Machine-learning estimates, not calculations

zinc-blende BN(100) with a BaSiF6(10-10) overlayer
functional: surrogate r2SCAN+rVV10
work of separation W_sep: 0.55 J m⁻²

monoclinic MoO2(10-1) with a hexagonal Co(10-11) overlayer
functional: surrogate r2SCAN+rVV10
work of separation W_sep: 2.15 J m⁻²

NbIr(101) with an Al(100) overlayer
functional: surrogate r2SCAN+rVV10
work of separation W_sep: 3.84 J m⁻²

CdAs2O6(10-10) with a KCl(100) overlayer
functional: surrogate r2SCAN+rVV10
work of separation W_sep: 0.41 J m⁻²

Fm-3m SnTe(100) on P-4m2 InGaSb2(001) [zincblende (100)]
functional: surrogate r2SCAN+rVV10
work of separation W_sep: 0.75 J m⁻²

AlInAs2(100) [zincblende (110)] with a Sr3GeO(100) overlayer
functional: surrogate r2SCAN+rVV10
work of separation W_sep: 1.3 J m⁻²

Fm-3m TbTe(100) on P213 FeSi(100)
functional: surrogate r2SCAN+rVV10
remark: this method failed a lab check: work of separation
work of separation W_sep: 2.32 J m⁻²

FePt(100) with a ZrSi2(001) overlayer
functional: surrogate r2SCAN+rVV10
work of separation W_sep: 3.72 J m⁻²

Ga(010) on Si3N4(10−10) (α-silicon nitride structure)
functional: surrogate r2SCAN+rVV10
remark: this method failed its lab check
work of separation W_sep: 2.11 J m⁻²

B6O(0001) with a Hf(0001) overlayer
functional: surrogate r2SCAN+rVV10
remark: this method failed a lab check: work of separation
work of separation W_sep: 4.83 J m⁻²

Pm-3m CoGa(110) on Pmc21 AlGaN2(100) [wurtzite (11-20)]
functional: surrogate r2SCAN+rVV10
remark: this method failed a lab check: work of separation
work of separation W_sep: 1.5 J m⁻²

BaWO4(001) with a Sr2Sn(001) overlayer
functional: surrogate r2SCAN+rVV10
work of separation W_sep: 0.69 J m⁻²

Ni(111) with a BaAg5(10-10) overlayer
functional: surrogate r2SCAN+rVV10
work of separation W_sep: 2.33 J m⁻²

monoclinic MoTe2(001) with a LaCu2(10-11) overlayer
functional: surrogate r2SCAN+rVV10
work of separation W_sep: 1.2 J m⁻²

interface between Re(0001) and LaGaO3(010)
functional: surrogate r2SCAN+rVV10
remark: this method failed a lab check: a work of adhesion's change between two substrates
work of separation W_sep: 2.54 J m⁻²

LaSeF(10-12) with a PdGe(101) overlayer
functional: surrogate r2SCAN+rVV10
remark: this method failed a lab check: work of separation
work of separation W_sep: 1.17 J m⁻²

Ta2B(101) with a Mo2C(101) overlayer
functional: surrogate r2SCAN+rVV10
work of separation W_sep: 4.88 J m⁻²

Ta2Ni(110) with a TaB(001) overlayer
functional: surrogate r2SCAN+rVV10
work of separation W_sep: 5.85 J m⁻²

Sr(0001) with a ScSe(100) overlayer
functional: surrogate r2SCAN+rVV10
work of separation W_sep: 0.98 J m⁻²

MgAl2O4(110) with an In(101) overlayer
functional: surrogate r2SCAN+rVV10
remark: this method failed a lab check: work of separation
work of separation W_sep: 0.67 J m⁻²

R-3m PtTe(0001) on Im-3m V(100)
functional: surrogate r2SCAN+rVV10
work of separation W_sep: 2.2 J m⁻²

Ta2O5(100) with a Zr2InN(0001) overlayer
functional: surrogate r2SCAN+rVV10
remark: this method failed a lab check: work of separation
work of separation W_sep: 2.95 J m⁻²

Pt2Si(100) with a Ga(001) overlayer
functional: surrogate r2SCAN+rVV10
work of separation W_sep: 2.26 J m⁻²

Pt2Ge(10-10) with a Nb3Te(110) overlayer
functional: surrogate r2SCAN+rVV10
work of separation W_sep: 5.26 J m⁻²